## sodium zinc arsenate (space group R-3)
ML-r²SCAN+U shifted to the HSE06 gap results
c-axis refractive index at 589 nm: 1.65

## cadmium silver aluminum selenide (Cd2AgAlSe4) (space group I-42m)
ML-r²SCAN+rVV10 shifted to the HSE06 gap results
c-axis refractive index at 589 nm: 2.69

## Sr3ZrTl2Zn3I18 (space group R3)
ML-r²SCAN+rVV10 shifted to the HSE06 gap results
c-axis refractive index at 589 nm: 2.24

## Na2CaUFe2F14 (space group I-4)
ML-r²SCAN+U shifted to the HSE06 gap results
c-axis refractive index at 589 nm: 1.57

## Rb4AtBr3 (space group Cmmm)
ML-r²SCAN shifted to the HSE06 gap+SOC results
c-axis refractive index at 589 nm: 1.69

## RbCsHgTe2 (space group I-4m2)
ML-r²SCAN+rVV10 shifted to the HSE06 gap results
c-axis refractive index at 589 nm: 2.88

## Rb2Ce(CO3)2 (space group R-3m)
ML-r²SCAN shifted to the HSE06 gap results
c-axis refractive index at 589 nm: 1.60

## K2OsBr6 (space group R-3)
ML-r²SCAN+U+rVV10 shifted to the HSE06 gap results
c-axis refractive index at 589 nm: 2.18

## LaPdSbO6 (space group P312)
ML-r²SCAN shifted to the HSE06 gap results
c-axis refractive index at 589 nm: 2.16

## GaBS3 (space group Cmc21)
ML-r²SCAN+rVV10 shifted to the HSE06 gap results
c-axis refractive index at 589 nm: 2.64

## ordered Na1.5Li1.5AcB2O6 (space group Pm)
ML-r²SCAN shifted to the HSE06 gap results
c-axis refractive index at 589 nm: 1.69

## Ba6CaTh(BO3)6 (space group P21)
ML-r²SCAN shifted to the HSE06 gap results
c-axis refractive index at 589 nm: 1.77

## CaTa2Cu8As4O22 (space group Pnma)
ML-r²SCAN shifted to the HSE06 gap results
c-axis refractive index at 589 nm: 2.21

## Sr2GeO3(OH)2 (space group Pbca)
ML-r²SCAN shifted to the HSE06 gap results
c-axis refractive index at 589 nm: 1.71

## Rb5Nb2Te4Cl9 (space group Pc)
ML-r²SCAN+rVV10 shifted to the HSE06 gap results
c-axis refractive index at 589 nm: 2.48

## SrCl2 (space group Pbca)
ML-r²SCAN shifted to the HSE06 gap results
c-axis refractive index at 589 nm: 1.73

## P2O3 (space group P42/n)
ML-r²SCAN+rVV10 shifted to the HSE06 gap results
c-axis refractive index at 589 nm: 1.83

## silver palladium platinum sulfide (Ag2PdPt3S8) (space group P2/m)
ML-r²SCAN shifted to the HSE06 gap results
c-axis refractive index at 589 nm: 4.16

## Zn6Cd4P5H5O20 (space group P2)
ML-r²SCAN shifted to the HSE06 gap results
c-axis refractive index at 589 nm: 1.73

## ordered Na0.5Li1.5CaC2O6 (space group Cm)
ML-r²SCAN shifted to the HSE06 gap results
c-axis refractive index at 589 nm: 1.55

## calcium mercury bromide (Ca3HgBr8) (space group R-3m)
ML-r²SCAN+rVV10 shifted to the HSE06 gap results
c-axis refractive index at 589 nm: 1.92

## tin platinum selenide (Sn3PtSe8) (space group R-3m)
ML-r²SCAN+U+rVV10 shifted to the HSE06 gap results
c-axis refractive index at 589 nm: 3.56

## La4MnOS6 (space group P63mc)
ML-r²SCAN shifted to the HSE06 gap results
c-axis refractive index at 589 nm: 2.62

## Bi(OH)2F (space group Pmmn)
ML-r²SCAN shifted to the HSE06 gap results
c-axis refractive index at 589 nm: 1.93

## Li4GeAs10 (space group R3m)
ML-r²SCAN shifted to the HSE06 gap results
c-axis refractive index at 589 nm: 3.86

## RbNa7LaTl7S16 (space group R-3m)
ML-r²SCAN shifted to the HSE06 gap results
c-axis refractive index at 589 nm: 2.85

## P6H8O5 (space group P2/c)
ML-r²SCAN+rVV10 shifted to the HSE06 gap results
c-axis refractive index at 589 nm: 1.77

## Sr3Te2O9 (space group R-3c)
ML-r²SCAN shifted to the HSE06 gap results
c-axis refractive index at 589 nm: 1.86

## Ga6SnPb2Se6S6 (space group C2/m)
ML-r²SCAN+rVV10 shifted to the HSE06 gap results
c-axis refractive index at 589 nm: 2.99

## strontium nickel chromium oxide (SrNiCrO6) (space group P-31c)
ML-r²SCAN shifted to the HSE06 gap results
c-axis refractive index at 589 nm: 2.58

## zinc neptunium fluoride (Zn2NpF6) (space group P-31m)
ML-r²SCAN shifted to the HSE06 gap results
c-axis refractive index at 589 nm: 1.64

## Mo2O3S (space group P3m1)
ML-r²SCAN+rVV10 shifted to the HSE06 gap results
c-axis refractive index at 589 nm: 2.80